# Surrogate-model predictions for known or invented materials (not calculations)

Formula	Functional	Remark	Result
a-Ho₂Ti₂O₇ deposited on 1L-WSe₂	ML-r²SCAN with hybrid band edges	a learned potential made the glass; this method failed a lab check; 4f levels left out	ΔEc (Ho₂Ti₂O₇ minus WSe₂) 1.24 eV
amorphous P0.5Sc0.5O1.22N0.52 on monolayer WS2	ML-r²SCAN with hybrid band edges	a learned potential made the glass; this method failed a lab check	ΔEc (P₀.₅Sc₀.₅O₁.₂₂N₀.₅₂ minus WS₂) 2.07 eV
a-Mg₀.₈P₀.₂O₁.₃ deposited on 1L-MoTe₂	ML-r²SCAN with hybrid band edges	a learned potential made the glass; this method failed a lab check	ΔEc (Mg₀.₈P₀.₂O₁.₃ minus MoTe₂) 2.78 eV
amorphous Zr0.7Sr0.3O1.7 on 4H-SiC	ML-r²SCAN with hybrid band edges	a learned potential made the glass; this method failed a lab check	ΔEc (Zr₀.₇Sr₀.₃O₁.₇ minus 4H-SiC) 0.32 eV